Learned estimates of DFT results for real and hypothetical materials.

- LaScO3/K0.5Na0.5Ta0.25Nb0.75O3 on SrTiO3(001): an ML model of a dielectric-dependent hybrid + spin-orbit coupling (remark: this method failed a lab check) electron barrier from the first layer into the second -3.1 eV
- β-Al₁.₂₅In₀.₂₅Ga₀.₅O₃/β-Al₀.₅In₀.₂₅Ga₁.₂₅O₃ heterojunction, strained to β-Al₀.₅Ga₁.₅O₃ (2̄01): an ML model of a dielectric-dependent hybrid + spin-orbit coupling (remark: this method failed a lab check) electron barrier from the first layer into the second -0.5 eV